Machine-learning estimates, not calculations

ML-r²SCAN+rVV10 run on marcasite-type CuSe₂(101)/rhombohedral CuFeO₂(01-12) interface (remark: this method failed a lab check: work of separation) finished: interfacial work of separation = 0.7 J/m^2
ML-r²SCAN+rVV10 run on bcc V(111)/tetragonal Nb₅Ge₃(211) interface finished: interfacial work of separation = 4.3 J/m^2
ML-r²SCAN+rVV10 run on Pm-3m SrHg(111) on P4/nmm PrOI(001) (remark: this method failed a lab check: work of separation) finished: interfacial work of separation = 0.3 J/m^2
ML-r²SCAN+rVV10 run on P63/mmc Re(10-10) on I41/amd ThCl4(101) (remark: this method failed a lab check: work of separation) finished: interfacial work of separation = 0.7 J/m^2
ML-r²SCAN+rVV10 run on Fd-3m HfMo2(100) on Fm-3m La(100) finished: interfacial work of separation = 3.6 J/m^2
ML-r²SCAN+rVV10 run on cubic Ir(111)/orthorhombic BaSiO₃(001) interface (remark: this method failed a lab check: work of separation) finished: interfacial work of separation = 1.1 J/m^2
ML-r²SCAN+rVV10 run on P63/mmc Tm(0001) on Imma BaAg2(121) finished: interfacial work of separation = 1.8 J/m^2
ML-r²SCAN+rVV10 run on B2 PrMg(100)/tetragonal Cu₂CdSiTe₄(001) interface (remark: this method failed a lab check: work of separation) finished: interfacial work of separation = 2.2 J/m^2
ML-r²SCAN+rVV10 run on tugarinovite-type MoO₂(100) covered by Bi(0001) (remark: this method has passed no lab check, and failed one on pairs that react) finished: interfacial work of separation = 0.6 J/m^2
ML-r²SCAN+rVV10 run on cubic HfRu(110)/CrB-type TaB(001) interface finished: interfacial work of separation = 5.1 J/m^2
ML-r²SCAN+rVV10 run on tetragonal Ta₅Ge₃(110)/cubic CdSe(110) interface (remark: this method failed a lab check: work of separation) finished: interfacial work of separation = 2 J/m^2
ML-r²SCAN+rVV10 run on P-3m1 Sb2Te(0001) on Im-3m K(100) finished: interfacial work of separation = 0.9 J/m^2
ML-r²SCAN+rVV10 run on hexagonal Cd(10-10)/hexagonal NbSe₂(0001) interface finished: interfacial work of separation = 0.9 J/m^2
ML-r²SCAN+rVV10 run on SiO₂(101) (P4₁2₁2)/orthorhombic Sr₂Ge(001) interface finished: interfacial work of separation = 2.7 J/m^2
ML-r²SCAN+rVV10 run on Tl(0001) on MoN(0001) (δ-MoN structure) (remark: this method has passed no lab check, and failed one on pairs that react) finished: interfacial work of separation = 1.3 J/m^2
ML-r²SCAN+rVV10 run on Pnma Sn2S3(101) on F-43m ZnS(110) finished: interfacial work of separation = 0.3 J/m^2
ML-r²SCAN+rVV10 run on cubic SrO(100)/rhombohedral BaGeF₆(10-10) interface finished: interfacial work of separation = 0.4 J/m^2
ML-r²SCAN+rVV10 run on cubic Na₂S(111)/cubic CuBr(110) interface finished: interfacial work of separation = 0.3 J/m^2
ML-r²SCAN+rVV10 run on cubic Na₂S(110)/B1 NaI(110) interface finished: interfacial work of separation = 0.7 J/m^2
ML-r²SCAN+rVV10 run on cubic Laves phase NdPt₂(110)/cubic LaMg(110) interface finished: interfacial work of separation = 2.8 J/m^2
ML-r²SCAN+rVV10 run on fcc Pd(110)/bcc Nb(111) interface finished: interfacial work of separation = 5.4 J/m^2
ML-r²SCAN+rVV10 run on trigonal Sb₂Te(0001)/D03 LaMg₃(100) interface finished: interfacial work of separation = 1.9 J/m^2
ML-r²SCAN+rVV10 run on L12 Ni₃Si(100)/fcc Pd(111) interface finished: interfacial work of separation = 4.7 J/m^2
ML-r²SCAN+rVV10 run on P63/mmc RhTe(10-10) on Pm-3m NiAl(110) finished: interfacial work of separation = 1.9 J/m^2